Estimates from a network trained on simulations (not simulated directly).

With ML-r2SCAN+rVV10 with HSE06 band edges, we obtain for the point defect Al_{Zn} in tetragonal AgCuZnSiTe4 in I-4 (remark: further charges may be stable) an E(+/0) - E_VBM of 0.95 eV.
Calculations on Ba3Ca3Hf4Zr2As12 in Cm with ML-DFT-r2SCAN yield a formation energy from the elements of -1.29 eV atom⁻¹.